Output of a DFT surrogate.

We ran ML-r2SCAN meta-GGA on PbRhCuPd (Pmmm) and found that its density of states at the Fermi level is 0.24 per eV per atom.